Surrogate-model predictions

Calculations on Bi1 P2 Rb1 Se6 (P2₁, No. 4) with ML-r²SCAN yield a ΔE_f of -0.51 eV/atom.
With ML-r²SCAN, we obtain for CoAl13 (P21/m) a ΔE_f of -0.05 eV/atom.
Calculations on Bi3 Ir1 O7 Sc2 (I-4, No. 82) with ML-vdW-DF3-opt2 yield a ΔE_f of -1.94 eV/atom.
Calculations on C14H13CuGa5O2 (P-1) with ML-r2SCAN+rVV10 yield a ΔE_f of -0.16 eV/atom.
With ML-r2SCAN+U, we obtain for F12 K3 Na3 V2 (R-3c, No. 167) a ΔE_f of -3.15 eV/atom.
Calculations on Fe1 O12 Rh4 Sc3 (Pmc2₁, No. 26) with ML-r2SCAN+U yield a ΔE_f of -2.18 eV/atom.
Calculations on Ac1 Cs3 O6 Sb2 (P-3m1, No. 164) with ML-r2SCAN+rVV10 yield a ΔE_f of -2.17 eV/atom.
Calculations on Ag13 Mg5 Sc15 Zr3 (Pm, No. 6) with ML-r²SCAN yield a ΔE_f of -0.17 eV/atom.